Estimates for ideal, clean interfaces

trigonal SiO2 (01-11)/NaH (100) interface by ML-predicted r2SCAN+rVV10 -> work of separation 1.98 J/m²
Ru5Si3 (010)/CdP2 (010) interface by ML-predicted r2SCAN+rVV10 (remark: this method failed a lab check: work of separation) -> work of separation 1.97 J/m²
Ti3InN (111)/RbDyO2 (0001) interface by ML-predicted r2SCAN+rVV10 (remark: this method failed a lab check: work of separation) -> work of separation 0.48 J/m²
MgCN2 (01-12)/GdTaO4 (001) interface by ML-predicted r2SCAN+rVV10 -> work of separation 1.02 J/m²